Estimated by a model fitted to DFT

a tetragonal Ba2PbO4(110)/cubic C(110) stack was studied in ML-predicted r2SCAN+rVV10, where its work of separation equals 1.79 J/m².